Surrogate-model predictions

At the surrogate r2SCAN+rVV10 level, nickel disilicide (111) [Fm-3m] deposited on PbTi3O7(001) [P2_1/m] (remark: this method failed a lab check: work of separation) shows a work of separation of 1.6 J/m². At the surrogate r2SCAN+rVV10 level, tin(101) [I4_1/amd] deposited on Pd3Sn(110) [Pm-3m] shows a work of separation of 2.9 J/m². At the surrogate r2SCAN+rVV10 level, polonium(100) [Pm-3m] deposited on SrSn(010) [Cmcm] shows a work of separation of 1 J/m². According to surrogate r2SCAN+rVV10, Ni3Sn4(001) [C2/m] deposited on silver sulfate (011) [Fddd] (remark: this method failed a lab check: work of separation) has a work of separation of 1.2 J/m². At the surrogate r2SCAN+rVV10 level, niobium nitride (10-10) [P-6m2] deposited on rubidium selenide (111) [Fm-3m] (remark: this method failed a lab check: work of separation) shows a work of separation of 0.4 J/m². According to surrogate r2SCAN+rVV10, molybdenum monocarbide (11-20) [P-6m2] deposited on IrGe(001) [Pnma] has a work of separation of 3.2 J/m². At the surrogate r2SCAN+rVV10 level, Ni3Sn4(001) [C2/m] deposited on iron(111) [Im-3m] shows a work of separation of 3 J/m². According to surrogate r2SCAN+rVV10, yttrium disilicide (11-20) [P6/mmm] deposited on BaPdS2(110) [Cmcm] (remark: this method failed a lab check: work of separation) has a work of separation of 0.6 J/m². According to surrogate r2SCAN+rVV10, Fd-3m SrPd2(100) on I4/mcm Cr5B3(001) has a work of separation of 3.4 J/m². According to surrogate r2SCAN+rVV10, P4/mmm NbRu(110) on I4/mmm Ba2HfS4(001) (remark: this method failed a lab check: work of separation) has a work of separation of 1.5 J/m². According to surrogate r2SCAN+rVV10, barium stannate (100) [Pm-3m] deposited on rubidium selenide (111) [Fm-3m] has a work of separation of 0.6 J/m². According to surrogate r2SCAN+rVV10, a lanthanum(001) coating on yttrium monosilicide (111) (remark: this method has passed no lab check, and failed one on pairs that react) has a work of separation of 1.7 J/m².